Machine-learning estimates, not calculations

P63/mmc Na3As(10-10) on Fmmm Rb2P3(001)
functional: ML-estimated r2SCAN+rVV10
work of separation per unit area: 0.29 J m-2